Machine-learning estimates, not calculations

According to ML-predicted hybrid DFT (HSE06), the iron interstitial paired with fluorine incorporated on the oxygen sublattice in monoclinic hafnium dioxide [P2₁/c, No. 14] has a complex binding energy for (F(O)-Feᵢ)⁺¹ formed from F(O)⁺¹ + Feᵢ⁰ (positive if bound) of 0.19 eV.